Machine-learning estimates for possibly hypothetical materials (not first-principles results).

We ran ML-r²SCAN on MgInCrO4 [Imma] and found that its static dielectric constant is 9.2. When a dilute Se solute in W [Pm-3n] is calculated with ML-r²SCAN, the enthalpy of solution from the pure element is 2.69 eV. We ran ML-r2SCAN+rVV10 with HSE06 band edges on Ta (100) (Im-3m) deposited on ZnO (10-10) (P63mc) (remark: this method failed a lab check) and found that its electron barrier height is -0.13 eV. We ran ML-HSE on orthorhombic strontium aluminate [Pnma, #62] and found that its optical dielectric constant is 3.28. When I4/mmm Cs2HgO2(001) on P4/nmm Bi2OS2(001) is calculated with ML-r2SCAN+rVV10 with HSE06 band edges, the ΔE_v (film relative to the substrate) is 0.78 eV. We ran ML-r²SCAN on Ni0.64B0.22Ti0.11Si0.03 metallic glass (remark: a learned potential made the glass) and found that its gravimetric density is 7.60 g/cm³. We ran an ML model of the study of a defect (r2SCAN, against HSE06's band edges) on sulfur-site nitrogen in orthorhombic CuMg2AlS4 [Pmn21, #31] (remark: further charges may be stable) and found that its defect formation enthalpy at mid-gap E_F under the growth conditions most favourable to the defect is 1.83 eV. When rhombohedral Ac2Fe7N9 [R-3, #148] is calculated with ML-r2SCAN, quasi-harmonic to first order, the mean linear thermal expansion coefficient at 300 K from r2SCAN is 6.3 10⁻⁶/K. We ran ML-r2SCAN+rVV10 on monoclinic PrSiP6 [P2/c, #13] and found that its B_0 is 66 GPa. When the cubic gadolinium oxyfluoride(110) surface [F-43m, #216] is calculated with ML-r²SCAN, the ionization potential (IP) is 5.42 eV. When tetragonal RbScO2 [P4/nmm, #129] is calculated with ML-r2SCAN+rVV10, the B_0 is 68 GPa. We ran ML-HSE on monoclinic CsBeCl3 [C2/m, #12] and found that its predicted VBM–CBM gap is 7.31 eV.